Machine-learning estimates, not calculations

4H-SiC, Se_Si-Li_i pair; ML-estimated HSE06 (remark: shallow levels aren't counted); transition level above valence band (+1/0): 2.87 eV
zinc-blende GaAs, first-neighbour pair formed by the Na_Ga substitutional defect and a single Ni atom replacing Ga; surrogate HSE06 (remark: shallow levels aren't counted); ε(0/-1) referenced to the valence band edge: 0.18 eV
monoclinic HfO2 (space group P21/c), Be_Hf substitutional defect as a nearest neighbour of the N_i defect; surrogate HSE06 (remark: shallow levels aren't counted); -1/-3 charge-state transition energy above the VBM: 3.49 eV
monoclinic Ga2O3, Te occupying one O site in the first coordination shell of a vacancy on the O sublattice; ML-estimated HSE06 (remark: shallow levels aren't counted); E(+4/+2) − E_VBM: 0.98 eV